Machine-learning estimates, not calculations

crystal & space group & case & method & remark & result \\
\hline
bixbyite In2O3 & - & Si-on-O substitution adjacent to a Hf-on-In substitution & ML-DFT-HSE06 & - & pairing energy for neutral pair from neutral constituents (energy released on pairing) 0.6 eV \\
rutile GeO2 & - & H interstitial adjacent to an In-on-Ge substitution & estimated DFT-HSE06 & - & pairing energy for In_Ge[-] + H_i[+] -> (In_Ge–H_i)[0] (energy released on pairing) 0.56 eV \\
monoclinic ZrO2 & P21/c & Hf-on-Zr substitution adjacent to a B-on-Zr substitution & surrogate DFT-HSE06 & shallow levels aren't counted & transition level ε(-/2-) measured down from the CBM 0.15 eV \\
hafnium oxide HfO2 & Pca21 & W-on-Hf substitution adjacent to a Cd-on-Hf substitution & ML-DFT-HSE06 & - & pairing energy for Cd_Hf[2-] + W_Hf[3-] -> (Cd_Hf–W_Hf)[5-] (energy released on pairing) -0.63 eV \\
3C-SiC & F-43m & diffusion of the H_Si-V_Si complex, -1 charge state & estimated DFT-HSE06 & - & migration barrier 3.99 eV \\
cassiterite (SnO2) & - & Se-on-O substitution adjacent to a Li-on-Sn substitution & estimated DFT-HSE06 & - & pairing energy for neutral pair from neutral constituents (energy released on pairing) 3.94 eV \\
hafnium zirconium oxide HfZrO4 & Pc & Sr-on-Hf substitution adjacent to a Na-on-Hf substitution, chemically ordered alloy & ML-predicted DFT-HSE06 & - & pairing energy for Fermi level at the host's own trapped hole's level (energy released on pairing) 0.52 eV \\
wurtzite AlN & P63mc & B on Al's site next to Ni on Al's site & ML-estimated DFT-HSE06 & shallow levels aren't counted & transition level ε(0/-) measured from the VBM 1.56 eV \\
anatase TiO2 & - & Y-on-Ti substitution adjacent to a Ga-on-Ti substitution & ML-DFT-HSE06 & - & pairing energy for Fermi energy at the conduction band edge (energy released on pairing) -0.05 eV \\
monoclinic Ga2O3 & - & Li-on-Ga substitution adjacent to an Ag-on-Ga substitution & ML-estimated DFT-HSE06 & - & pairing energy for Ag_Ga[0] + Li_Ga[+] -> (Ag_Ga–Li_Ga)[+] (energy released on pairing) 1.22 eV \\
diamond cubic Si & Fd-3m & interstitial Cr next to interstitial N & estimated DFT-HSE06 & shallow levels aren't counted & transition level ε(+/0) measured from the VBM 0.42 eV \\
cubic BAs & F-43m & Ca on B's site next to Lu on B's site & ML-estimated DFT-HSE06 & - & pairing energy for Ca_B[-] + Lu_B[0] -> (Ca_B–Lu_B)[-] (energy released on pairing) 0.11 eV \\
hexagonal GaN & - & Ga vacancy adjacent to an Y-on-Ga substitution & estimated DFT-HSE06 & - & pairing energy for neutral pair from neutral constituents (energy released on pairing) 0.57 eV \\
molybdenite (MoS2) & P63/mmc & H interstitial adjacent to an Al-on-Mo substitution & ML-predicted DFT-HSE06 & - & pairing energy for Al_Mo[2-] + H_i[+] -> (Al_Mo–H_i)[-] (energy released on pairing) 1.35 eV \\
wurtzite ZnO & P63mc & Y-on-Zn substitution adjacent to an Al-on-Zn substitution & estimated DFT-HSE06 & - & pairing energy for Fermi energy at mid-gap (energy released on pairing) -0.42 eV \\
tetragonal SrTiO3 & - & Mg-on-Sr substitution adjacent to a Be-on-Ti substitution & ML-DFT-HSE06 & shallow levels aren't counted & transition level ε(+/0) measured from the VBM 0.5 eV \\